Approximate values from a learned model for possibly hypothetical materials (not calculations).

Ca2Hf12ZnNi4Pt3 in P4/mcc
functional: ML-r2SCAN
sunlight absorbed by an opaque piece: 42.5 %

CaNiIr2Al4 in R-3m
functional: ML-r2SCAN
sunlight absorbed by an opaque piece: 40.8 %

Ca3Si4Ag12Sn2Pt3 in R-3m
functional: ML-r2SCAN
sunlight absorbed by an opaque piece: 38.3 %

Sr2SnBi2 in P63/mmc
functional: ML-r2SCAN+rVV10
sunlight absorbed by an opaque piece: 49.7 %

Ba2PtZn6Al in R-3m
functional: ML-r2SCAN
sunlight absorbed by an opaque piece: 38.4 %

Ca6Zn2Ga in Immm
functional: ML-r2SCAN
sunlight absorbed by an opaque piece: 32.6 %

RhHfCP in P63mc
functional: ML-r2SCAN
sunlight absorbed by an opaque piece: 49.5 %

Rh3PS in Pmc21
functional: ML-r2SCAN
sunlight absorbed by an opaque piece: 46.9 %

PtZn2Ge in P63/mmc
functional: ML-r2SCAN
sunlight absorbed by an opaque piece: 41.9 %

Hf2ZnGe3 in Amm2
functional: ML-r2SCAN
sunlight absorbed by an opaque piece: 43.3 %

Zr6RuSn in Pm-3
functional: ML-r2SCAN
sunlight absorbed by an opaque piece: 35.9 %

La6Mg2CoAs4Rh3 in P-3m1
functional: ML-r2SCAN+rVV10
sunlight absorbed by an opaque piece: 53.6 %

Sr2Pd3P3 in Immm
functional: ML-r2SCAN
sunlight absorbed by an opaque piece: 54.8 %

Mn8Ge in Fmmm
functional: ML-r2SCAN
sunlight absorbed by an opaque piece: 44.2 %

TiIn6CoIr2Pt6 in P1
functional: ML-r2SCAN
sunlight absorbed by an opaque piece: 40.8 %

La2Pt4CoTe3 in P-4m2
functional: ML-r2SCAN
sunlight absorbed by an opaque piece: 50.8 %

GdRh3 in Pm-3m
functional: ML-r2SCAN
sunlight absorbed by an opaque piece: 33.3 %

MnAlRu in P21
functional: ML-r2SCAN
sunlight absorbed by an opaque piece: 44.2 %

KIr2HgPb5 in I4/mcm
functional: ML-r2SCAN
sunlight absorbed by an opaque piece: 45.7 %

TaIrB in Cmcm
functional: ML-r2SCAN
sunlight absorbed by an opaque piece: 41.0 %

Si2Ir3 in R-3m
functional: ML-r2SCAN
sunlight absorbed by an opaque piece: 39.1 %

Ag3Tl in Fm-3m
functional: ML-r2SCAN
sunlight absorbed by an opaque piece: 20.2 %

Ta12AlGaTe5Mo5 in Pmm2
functional: ML-r2SCAN
sunlight absorbed by an opaque piece: 44.7 %

ZrGa2Bi3Ir in Cm
functional: ML-r2SCAN
sunlight absorbed by an opaque piece: 42.1 %